{"formula": "BiAgFr₂Cl₆", "sg": "Fm-3m", "xc": "ML-HSE06 hybrid DFT", "predicted band gap Eg [eV]": 2.8}
{"formula": "amorphous SiO₂–HfO₂ dielectric stack incorporating a layer of Ra–Yb–O with cation fractions of 50% Ra and 50% Yb", "xc": "ML-r2SCAN meta-GGA", "remark": "a learned potential made the glass; this method failed a lab check; the HfO2 is largely crystalline", "Vt shift [V]": -0.77}
{"formula": "SbY₃Se₆", "sg": "P2₁/m", "case": "point defect Yᵢ", "xc": "ML-r2SCAN+rVV10 with HSE06 band edges", "remark": "further charges may be stable", "(0/1+) level relative to the valence band maximum [eV]": 1.7}
{"formula": "CuIn2S4", "sg": "I-4", "case": "(102) surface", "xc": "ML-r2SCAN+rVV10", "surface energy γ [J m⁻²]": 0.6}
{"formula": "a-In₀.₈₃Sn₀.₁₃Ta₀.₀₄O₁.₆₀₅", "xc": "ML-r2SCAN meta-GGA", "remark": "a learned potential made the glass", "low-frequency dielectric constant": 17}
{"formula": "Sn₂Zr₆C₅", "sg": "P-3m1", "xc": "ML-r2SCAN meta-GGA", "formation enthalpy [eV per atom]": -0.9}
{"formula": "a-Al₀.₈₄Si₀.₁₁Nb₀.₀₅O₁.₆₀₅", "xc": "ML-r2SCAN+rVV10", "remark": "a learned potential made the glass", "tensile modulus [GPa]": 146}
{"formula": "CaH2", "sg": "Fm-3m", "case": "(331) surface", "xc": "ML-r2SCAN meta-GGA", "surface energy γ [J m⁻²]": 0.6}